Calculated results with some random noise added

[approximate HSE06] Hf0.5Zr0.5O2 in hafnia's polar orthorhombic form, with Hf and Zr in alternate (001) planes, Al_Hf-Ga_Hf complex (remark: some electrons of Al_Hf–Ga_Hf(-4) may be the host's own; Al_Hf–Ga_Hf(-4) may not be converged): E_C − ε(-2/-4) = 0.38 eV
[approximate HSE06] bulk 2H-MoS2, Ti on Mo's site next to interstitial H: complex binding energy with E_F at the conduction band's bottom = 0.22 eV
[approximate HSE06] silicon, substitutional Te on the Si site in the first coordination shell of one C atom in an interstitial position (remark: the host may rearrange around Te_Si–C_i(0)): binding energy, neutral complex from neutral partners = 1.52 eV
[approximate HSE06] monoclinic ZrO2 (P21/c), Al_Zr-Sr_Zr complex (remark: the host may rearrange around Al_Zr–Sr_Zr(0); the host may rearrange around Al_Zr–Sr_Zr(-1)): 0/-1 ionization level above the VBM = 0.76 eV
[approximate HSE06] β-Ga2O3, 1NN complex of substitutional Ca on the Ga site with H at an interstitial site: binding energy (positive if they attract) (Fermi level at the conduction band's bottom) = 1.25 eV
[approximate HSE06] wurtzite GaN, Cd_Ga-Ge_Ga pair: binding energy for E_F pinned at the conduction band's bottom = 0.33 eV
[approximate HSE06] bixbyite Sc2O3, first-neighbour pair formed by one Zr atom in place of a host Sc atom and Al at a site normally held by Sc: transition level above valence band (+1/0) = 5.37 eV
[approximate HSE06] monoclinic HfO2 (P21/c), Sc_Hf-Sn_Hf pair (remark: the host may rearrange around Sc_Hf(+1)): binding energy of the +2 complex = 0.04 eV